{"formula": "amorphous Ge₇₄Sb₂₆", "xc": "ML-r²SCAN+D3", "remark": "a learned potential made the glass", "predicted gap without tail states [eV]": 1.16}
{"formula": "Zn₀.₅₆₂₅Cd₀.₄₃₇₅Se–In₀.₄₃₇₅Al₀.₁₈₇₅Ga₀.₃₇₅As₀.₃₇₅P₀.₆₂₅ heterointerface, pseudomorphic on GaAs(001)", "xc": "ML-HSE06 with spin–orbit coupling", "remark": "this method failed a lab check", "hole barrier from the first layer into the second [eV]": -0.42}
{"formula": "CsRbSe₂", "sg": "Pmc2₁, no. 26", "xc": "ML-r²SCAN+rVV10", "remark": "without LO-TO splitting", "highest zone-center phonon [cm-1]": 235}
{"formula": "K₃Tl₃SrI₈", "sg": "R-3m, no. 166", "xc": "ML-r²SCAN+rVV10", "electron effective mass [m_e]": 0.57}
{"formula": "CuPtSbSe₃", "sg": "P2₁2₁2₁, no. 19", "case": "missing Cu atom, in the growth limit that most favours this defect", "xc": "ML-r²SCAN with HSE06 band edges", "remark": "further charges may be stable", "formation energy with Fermi level in mid gap [eV]": 0.32}
{"formula": "solid solution of bromine in copper at a temperature of 550 K", "xc": "ML-r2SCAN meta-GGA", "free energy of segregation to grain boundaries [eV]": -1.14}
{"formula": "NbSb₃O₈", "sg": "Pc, no. 7", "xc": "ML-HSE06 hybrid DFT", "electronic permittivity": 4.94}
{"formula": "Cs₃K₂PuO₆", "sg": "C2/m, no. 12", "xc": "ML-r2SCAN meta-GGA", "hole mass [m_e]": 4.5}
{"formula": "W₅Si₃/diamond(110)", "xc": "ML-r2SCAN meta-GGA", "interface energy [J/m²]": 3.92}
{"formula": "Ag₅AlS₄(1 1 0)", "sg": "Pc, no. 7", "xc": "ML-r²SCAN+rVV10", "ionization potential [eV]": 5.76}
{"formula": "RbPdF₄", "sg": "P2/c, no. 13", "xc": "ML-r2SCAN meta-GGA", "shear modulus [GPa]": 14.5}
{"formula": "Ca₂LaCu₂Al₇(01-12)", "sg": "R-3m, no. 166", "xc": "ML-RPBE", "adsorption energy of O by RPBE [eV]": -2.08}
{"formula": "Na2Au2SeS", "sg": "Amm2", "xc": "ML-r2SCAN meta-GGA", "electronic permittivity": 5.48}
{"formula": "Mg₂Zn₃Sn₅S₄O₆", "sg": "Pca2₁, no. 29", "xc": "ML-r²SCAN+rVV10", "hole mass [m_e]": 0.91}
{"formula": "amorphous Si₀.₉₁Al₀.₀₉O₁.₄₇₁N₀.₃₂₃", "xc": "ML-HSE06 hybrid DFT", "remark": "a learned potential made the glass", "predicted gap with tail states [eV]": 5.11}
{"formula": "amorphous Si55Ti35B10 oxide", "xc": "ML-r²SCAN+rVV10", "remark": "a learned potential made the glass", "formation energy [eV/atom]": -3.01}
{"formula": "chromic arsenate", "sg": "Cmmm, no. 65", "xc": "ML-HSE06 hybrid DFT", "electronic permittivity": 4.50}
{"formula": "AlSi₂C₂N(2 3 0)", "sg": "Pmn2₁, no. 31", "xc": "an ML model of the study of adsorption in HSE06 (starting from r²SCAN's structures)", "adsorption energy of S by HSE06 [eV]": -1.08}
{"formula": "F in Ag at 800 K", "xc": "ML-r2SCAN meta-GGA", "free energy of segregation to grain boundaries [eV]": -0.59}
{"formula": "Mg₂Sb₂O₇", "sg": "Fd-3m, no. 227", "xc": "ML-r²SCAN+U", "electron effective mass [m_e]": 0.29}
{"formula": "CaLaBHfO₆", "sg": "R3, no. 146", "xc": "ML-r2SCAN meta-GGA", "bulk modulus [GPa]": 150}
{"formula": "LiSi₃BO₈", "sg": "Cmc2₁, no. 36", "xc": "ML-r2SCAN meta-GGA", "static dielectric constant": 4.81}
{"formula": "Zr₆CuMg₂(0 0 1)", "sg": "C2/m, no. 12", "xc": "ML-r2SCAN meta-GGA", "surface energy [J/m2]": 1.29}
{"formula": "In₂Cu₂HfS₅(1 0 -1)", "sg": "C2/m, no. 12", "xc": "ML-r2SCAN meta-GGA", "adsorption energy of O by r2SCAN [eV]": 1.14}
{"formula": "Cu₂HgSiSe₃S", "sg": "Cm, no. 8", "case": "missing Se atom", "xc": "ML-HSE06 hybrid DFT", "remark": "further charges may be stable", "transition level above valence band (0/-1) [eV]": 1.05}
{"formula": "Be₂CuBSe₂S₂", "sg": "P-31c, no. 163", "xc": "ML-r²SCAN+rVV10", "electron effective mass [m_e]": 0.51}
{"formula": "ZrSi/BAs(110)", "xc": "ML-r2SCAN meta-GGA", "interface energy [J/m²]": 0.84}
{"formula": "trizirconium tetranitride", "sg": "R-3m, no. 166", "xc": "ML-r2SCAN meta-GGA", "electronic permittivity by r2SCAN": 9.6}
{"formula": "amorphous Ge₅₄B₁₃Se₃₃", "xc": "ML-r2SCAN meta-GGA", "remark": "a learned potential made the glass", "static dielectric constant": 19.0}
{"formula": "Ag₅S₃NO₈", "sg": "P2₁3, no. 198", "xc": "ML-r²SCAN+rVV10", "shear modulus [GPa]": 10.8}
{"formula": "Al₄₈TiGe₁₁O₉₆", "sg": "C2/m, no. 12", "xc": "ML-HSE06 hybrid DFT", "predicted band gap [eV]": 5.05}
{"formula": "BaSr2Bi2", "sg": "I4/mmm", "case": "(001) surface, from the bulk band edges", "xc": "ML-HSE06 hybrid DFT", "ionization potential [eV]": 2.85}